crystal & symmetry & case & functional & remark & result \\
\hline
Ca6Ga5O15 & C2 & - & ML-r2SCAN+U & - & hole eff. mass 12.6 m_0 \\
ScHf$_6$Ge$_6$ & P6/mmm & pair of Ge_Hf and Hf_Ge antisite defects, charge: 0 & ML-r2SCAN meta-GGA & - & energy required to interchange two atoms on nearby lattice sites 4.10 eV \\
ZnAu$_3$O$_6$(001) surface & Cmmm & from the bulk band edges & ML-HSE06 hybrid DFT & - & ionisation energy 7.41 eV \\
Al$_2$O$_3$-Sc$_2$O$_3$-SiO$_2$ glass (30.8 mol% Sc$_2$O$_3$ and 13.1 mol% SiO$_2$, balance Al$_2$O$_3$) & - & - & ML-r2SCAN meta-GGA & a learned potential made the glass & static relative permittivity ε$_r$ 11.4 \\
LaCo$_4$Si(011) surface & Cmmm & - & ML-DFT (PBEsol) & - & E$_{vac}$ − E$_F$ 3.71 eV \\
Pb$_6$Sb$_2$O$_{13}$ & Imm2 & - & ML-r2SCAN+rVV10 & - & ΔH$_f$ -1.40 eV/atom \\
tetragonal BaHfN$_2$(001) covered by Mn5Si3-type Ti$_5$Si$_3$(0001) & - & - & ML-r2SCAN+rVV10 with HSE06 band edges & this method failed a lab check & E$_c$ − E$_F$ at the interface 0.06 eV \\
amorphous SiO$_2$/HfO$_2$ gate stack with 75% Gd–25% Zr oxide dipole layer & - & - & ML-r2SCAN meta-GGA & a learned potential made the glass; this method failed a lab check; the HfO2 is largely crystalline & threshold voltage shift -0.352 V \\